A fitted model's guesses (not simulated directly)

We ran ML-DFT-r2SCAN on a neutral In vacancy in Ra7In2Se6F8 (C2/m) (In-rich) and found that its formation energy is 3.29 eV.
When the point defect V_Na⁰ in CsNaZrSe₃ (Cmcm, no. 63) (μ_Na at the Na-rich limit) is calculated with ML-DFT-r2SCAN, the formation energy is 2.97 eV.